# Properties predicted by machine learning (not simulated directly)

## RuAl/CdSe(10-10) Schottky junction
ML-r2SCAN results
areal energy density of the interface: 0.9 J/m^2

## AlFe/a-ZrO₂ stack
ML-r2SCAN results
remark: a learned potential made the glass; this method failed a lab check
eWF: 3.7 eV